Approximate values from a learned model for possibly hypothetical materials.

| Crystal | Symmetry | Functional | low-frequency dielectric constant |
|---|---|---|---|
| potassium germanium tribromide | P21/m | ML-r2SCAN and r2SCAN+rVV10 | 9 |
| Cd8TeSe7 | F-43m | ML-DFT-r2SCAN | 10 |
| sodium chromium oxide | C2/c | ML-DFT-r2SCAN | 9 |
| Cu2MgSnSe4 | I-4 | ML-r2SCAN and r2SCAN+rVV10 | 13 |